These calculated values have been blurred a little, so none is exact

Task: estimate the approximate HSE06 result for a B atom occupying a Ga site paired with In substituting for Ga in wurtzite GaN (space group P63mc).
Answer: binding energy with the Fermi level at the valence band's top 0 eV

Q: What does approximate HSE06 give for an interstitial N atom directly beside F occupying one O site in monoclinic HfO2 (remark: F_O–N_i can rearrange into a lower defect; N_i can rearrange into a lower defect)?
A: The complex binding energy, F_O(+1) + N_i(+3) → F_O–N_i(+4) is -0.14 eV.